Machine-learning estimates, not calculations

Within ML-estimated r2SCAN+rVV10, Ibam V6Si5(011) on P63/mmc Ho(10-10) is found to have a work of separation of 3.2 J m-2. Within ML-estimated r2SCAN+rVV10, the CaO (110)/La (111) interface (remark: this method failed a lab check: a work of adhesion's change between two substrates) is found to have a work of separation of 1.7 J m-2. CuAu3 (100)/Y2C3 (100) was studied in ML-estimated r2SCAN+rVV10, where its work of separation equals 2.7 J m-2. Within ML-estimated r2SCAN+rVV10, WSi2 (001)/Ta3B2 (100) is found to have a work of separation of 4.9 J m-2. Within ML-estimated r2SCAN+rVV10, Cu2SnTe3 (010)/cubic GaN (100) (remark: this method failed a lab check: work of separation) is found to have a work of separation of 2 J m-2. Within ML-estimated r2SCAN+rVV10, TiH2 (101)/CoAl (110) is found to have a work of separation of 2.7 J m-2. RuO2 (110)/α-W (110) was studied in ML-estimated r2SCAN+rVV10, where its work of separation equals 3.9 J m-2. Within ML-estimated r2SCAN+rVV10, Pm-3m TiRe(111) on Im-3m Na(111) is found to have a work of separation of 1.6 J m-2. Within ML-estimated r2SCAN+rVV10, R-3m Y2C(10-14) on I4/mcm TlInTe2(211) (remark: this method failed a lab check: work of separation) is found to have a work of separation of 1.7 J m-2. ZrTe (10-10)/PtSi (100) was studied in ML-estimated r2SCAN+rVV10, where its work of separation equals 0.8 J m-2. ThP (100)/TiSe (10-10) was studied in ML-estimated r2SCAN+rVV10, where its work of separation equals 0.9 J m-2. Within ML-estimated r2SCAN+rVV10, Gd2Ti2O7 (100)/BaS3 (001) is found to have a work of separation of 0.9 J m-2. Within ML-estimated r2SCAN+rVV10, CrB (010)/Gd2BiO2 (001) is found to have a work of separation of 2.8 J m-2. Within ML-estimated r2SCAN+rVV10, fcc Co (110)/Ir3Ge7 (110) is found to have a work of separation of 3.3 J m-2. Within ML-estimated r2SCAN+rVV10, Ti5Te4 (100)/ZrSe2 (0001) (remark: this method failed a lab check: work of separation) is found to have a work of separation of 0.3 J m-2. Within ML-estimated r2SCAN+rVV10, Ru2B3 (10-10)/tetragonal GeO2 (100) (remark: this method failed a lab check: work of separation) is found to have a work of separation of 1.7 J m-2. Within ML-estimated r2SCAN+rVV10, R-3c Al2O3(0001) on R-3m KYS2(0001) is found to have a work of separation of 0.7 J m-2. ZrRh3 (110)/SrTa2O6 (100) was studied in ML-estimated r2SCAN+rVV10 (remark: this method failed a lab check: work of separation), where its work of separation equals 2 J m-2. the NiSi (210)/Os (0001) interface was studied in ML-estimated r2SCAN+rVV10 (remark: this method has passed no lab check, and failed one on pairs that react), where its work of separation equals 4.1 J m-2. Fm-3m TbN(100) on Immm Na2PtO2(001) was studied in ML-estimated r2SCAN+rVV10, where its work of separation equals 0.9 J m-2. Within ML-estimated r2SCAN+rVV10, Fe4N (111)/ilmenite-type CaSnO3 (0001) (remark: this method failed a lab check: work of separation) is found to have a work of separation of 1.3 J m-2. P63/mmc Zr(0001) on Fm-3m LaH2(110) was studied in ML-estimated r2SCAN+rVV10, where its work of separation equals 1.8 J m-2. fcc Co (100)/LaSb (100) was studied in ML-estimated r2SCAN+rVV10, where its work of separation equals 2.2 J m-2. ScSb (100)/MnTe (0001) was studied in ML-estimated r2SCAN+rVV10 (remark: this method failed a lab check: work of separation), where its work of separation equals 0.5 J m-2.